Task: estimate the ML-r2SCAN+rVV10 shifted to the HSE06 gap result for orthorhombic Sn3O2Br2 (Cmcm).
Answer: zero-frequency electronic refractive index 2.46